# Properties predicted by machine learning for real and hypothetical materials (not calculations)

crystal & symmetry & system & theory & defect formation energy E_form of a closely spaced antisite pair [eV] \\
\hline
rhombohedral Al2C3Nb4Zr & R-3m & one niobium and one zirconium atom with their lattice sites swapped, charge: 0 & ML-r2SCAN & -0.07 \\
cubic NTi3Zn & Pm-3m & one titanium and one zinc atom with their lattice sites swapped, charge: 0 & ML-r2SCAN & 2.71 \\
orthorhombic AlIr2La2 & Cmce & one iridium and one aluminum atom with their lattice sites swapped, charge: 0 & ML-r2SCAN & 1.63 \\
hexagonal CaCu3Ge2 & P6/mmm & one germanium and one copper atom with their lattice sites swapped, charge: 0 & ML-r2SCAN & 0.86 \\
monoclinic C2InSeZr4 & Pm & one indium and one carbon atom with their lattice sites swapped, charge: 0 & ML-r2SCAN & 4.39 \\
orthorhombic Ba3Ge4Pd4 & Immm & one germanium and one palladium atom with their lattice sites swapped, charge: 0 & ML-r2SCAN & 0.56 \\
orthorhombic Al5CeNi2 & Immm & one nickel and one aluminum atom with their lattice sites swapped, charge: 0 & ML-r2SCAN & 1.69 \\
MnPd6Te & P4/mmm & Pd and Mn on each other's sites, charge: 0 & ML-r2SCAN & 0.33 \\
tetragonal Ca6O8V & I4/mmm & one calcium and one vanadium atom with their lattice sites swapped, charge: 0 & ML-r²SCAN+U & 1.94 \\
tetragonal Fe2Hf3 & P4/mmm & one hafnium and one iron atom with their lattice sites swapped, charge: 0 & ML-r2SCAN & 2.57 \\
HfTi2Fe3Si3Ge & Pmmn & Ge and Fe on each other's sites, charge: 0 & ML-r2SCAN & 1.73 \\
Sr2MnWO6 & Fm-3m & Sr and W on each other's sites, charge: 0 & ML-r2SCAN & 6.27 \\
monoclinic C2H10AlN & P2_1/c & one hydrogen and one aluminum atom with their lattice sites swapped, charge: 0 & ML-r2SCAN & 2.32 \\
orthorhombic Al3InO6 & Pmm2 & one oxygen and one indium atom with their lattice sites swapped, charge: 0 & ML-r2SCAN & 9.21 \\
rhombohedral PtS2Y4 & R-3m & one sulfur and one platinum atom with their lattice sites swapped, charge: 0 & ML-r2SCAN & 1.27 \\
cubic AgCu7 & Fm-3m & one silver and one copper atom with their lattice sites swapped, charge: 0 & ML-r2SCAN & -0.14 \\
orthorhombic AsPd38Zn6 & Amm2 & one arsenic and one palladium atom with their lattice sites swapped, charge: 0 & ML-r2SCAN & 0.86 \\
orthorhombic Nb2PS10 & P2_12_12 & one phosphorus and one sulfur atom with their lattice sites swapped, charge: 0 & ML-r²SCAN+rVV10 & 3.08 \\
rhombohedral Al2Cr3F4O10 & R3m & one chromium and one oxygen atom with their lattice sites swapped, charge: 0 & ML-r²SCAN+rVV10 & 7.95 \\
Nb14AuS2 & R-3 & Au and Nb on each other's sites, charge: 0 & ML-r2SCAN & 0.25 \\
orthorhombic NbSbTi6 & Amm2 & one titanium and one niobium atom with their lattice sites swapped, charge: 0 & ML-r2SCAN & -0.05 \\
Gd2Mo2O7 & I41/a & Mo and Gd on each other's sites, charge: 0 & ML-r²SCAN+U & 2.46 \\
orthorhombic GaIr5Nb3Ta & Fmmm & one iridium and one tantalum atom with their lattice sites swapped, charge: 0 & ML-r2SCAN & 0.70 \\
HfSiS & P4/nmm & Hf and Si on each other's sites, charge: 0 & ML-r2SCAN & 5.31 \\
tetragonal Al2CFe6 & I4/mmm & one iron and one aluminum atom with their lattice sites swapped, charge: 0 & ML-r2SCAN & 1.06 \\
tetragonal CaSe16Sn3W4 & I4mm & one tungsten and one calcium atom with their lattice sites swapped, charge: 0 & ML-r2SCAN & 3.17 \\
trigonal Mn4NaTa & P-3m1 & one tantalum and one sodium atom with their lattice sites swapped, charge: 0 & ML-r2SCAN & 1.52 \\
tetragonal InLa2Zn7 & P-4m2 & one indium and one zinc atom with their lattice sites swapped, charge: 0 & ML-r2SCAN & -0.08 \\
monoclinic Ga2In8Se3Te8 & P2_1 & one selenium and one indium atom with their lattice sites swapped, charge: 0 & ML-r²SCAN+rVV10 & 2.60 \\
cubic CaGe10Mo2Si10 & Fd-3m & one germanium and one calcium atom with their lattice sites swapped, charge: 0 & ML-r2SCAN & 1.93 \\
In2S5 & Cc & In and S on each other's sites, charge: 0 & ML-r²SCAN+rVV10 & 2.30 \\
orthorhombic Fe2Sr4Ta & Immm & one iron and one tantalum atom with their lattice sites swapped, charge: 0 & ML-r2SCAN & 1.00 \\